Similarly, the ML-estimated band gap of RbInTe2 is 1.82 eV.

At 300 K, TeGe2 has an ML-estimated thermal conductivity of 0.0349 W/(cm K).